Estimates, from a fitted model

For each compound: ML-estimated formation enthalpy [eV/atom]; ML-estimated linear thermal expansion coefficient [10⁻⁶/K]; ML-estimated Debye temperature Θ_D [kelvin]; ML-estimated coefficient of thermal conductivity [W/(m K)]; ML-estimated highest Raman-active frequency [cm⁻¹]
GdCuBi4: -0.34 15 147 12.2 150
TbMg3Fe2Pt: -0.36 15 284 13.1 310
Si₂Zn₃O₇: -2.52 3.5 457 6.0 1000
Cu2GeO3: -1.17 9 319 2.64 780
CuP: -0.13 13 346 18.0 410
Fe₅La₃O₁₂: -2.56 9 460 4.32 730
YCsS₂: -2.17 15 268 2.26 280
Ag₂TlSe₂: -0.18 26 133 4.02 180
InNa₃Cl₆: -1.82 34 214 1.09 300
NaHCl₂: -1.42 37 244 2.07 1400
Sn₂HfCaN₄: -0.82 9 423 8.9 670
Ca2ZnGe3N6: -0.67 6.6 522 5.9 850
Bi₄Sc₃Y₃Ca₂O₁₇: -2.86 9 376 1.32 700
CaSiGaO₄F: -3.15 8 578 4.11 970
ZnH₆SeO₇: -1.11 22 346 1.28 3000
Tl₃Ce₅ (No. 140): -0.44 16 146 1.14 140